Learned estimates of DFT results (not simulated directly).

- SrK2ZrF8 in Pmmm: ML-r²SCAN shifted to the HSE06 gap Abbe number 90
- C17H14BrNO in P21, no. 4: ML-r²SCAN+rVV10 shifted to the HSE06 gap Abbe number 17.0
- C10H18N2CuO8 in P21/c, no. 14: ML-r²SCAN+rVV10 shifted to the HSE06 gap Abbe number 47.1
- NaNb2(V3O10)(VO4)2 in P-1, no. 2: ML-r²SCAN shifted to the HSE06 gap Abbe number 14.0